Surrogate-model predictions

compound  symmetry  system  theory  migration barrier [eV]
bixbyite In₂O₃  #206  iodine interstitial migration, q = -1  ML-estimated r2SCAN meta-GGA  1.59